Estimates, from a fitted model

For each compound: ML-estimated ΔH_f [eV/atom]; ML-estimated highest phonon frequency [cm⁻¹]; ML-estimated volume per atom [Å³]; ML-estimated Debye temperature [K]; ML-estimated temperature of fusion [K]
O5RbY3 is -3.53 633 15.73 420 2271
Ba2Ge3O8 is -2.47 896 16.17 350 1560
InHg7Se6Cl5 is -0.56 296 27.0 128 787
pyrochlore terbium ruthenate is -2.50 693 11.98 477 2021
NaReS4 (I4_1/a, no. 88) is -0.57 488 23.0 185 794
Au5Pd9Sb is -0.15 197 15.71 219 1370
Hg2C6 is 0.50 2095 15.74 223 1017
Ge4O is -0.41 505 20.3 272 794
Bi2Pr is -0.80 120 30.7 156 1339
Ru2Tm is -0.34 280 17.22 251 2123
O8SeZr3 is -3.06 836 12.34 417 1910
Nb0.67Hf0.33 is -0.05 219 19.53 185 2135
Ga3H15Lu2 is -0.13 1996 10.61 321 584
mercury(II) chromate (HgCrO4) is -1.23 932 14.55 225 889
INO is 0.24 1515 24.7 132 321
CdO2 is -0.84 840 12.43 370 1272